Estimates, from a fitted model

Each compound, then its ML-estimated band gap E_g [eV]
BaTa2O6, 3.65
O7Os2Sm2, 0.29
Fe0.05Cd0.95O, 2.43
CsSnBr0.7Cl2.3, 2.50
Na1.75K0.25O [Fm-3m], 3.42
SrSn2Bi3S8, 0.98
BaSc0.02Ti0.98O3, 3.23
Rb1.8Cs0.2Sn2Hg3S8, 2.49
Gd1.99Eu0.01O2Se, 3.63
Cs3Bi0.99Sb1.01Br9, 2.38
Sm1.86Bi0.14Ir2O7, 0.22
Lu0.72Er0.28PO4, 8.30
Sr2FeSO6, 2.59
KGe2P3, 1.47
Cd6O5F2, 2.93
Ba2ZnPbWO7, 3.28